Machine-learning estimates, not calculations

- polar orthorhombic HfO₂, diffusion of interstitial Au, q=+2: estimated DFT (r2SCAN) migration barrier 1.7 eV
- corundum Al₂O₃, diffusion of interstitial Ge, q=+2: estimated DFT (r2SCAN) migration barrier 2.33 eV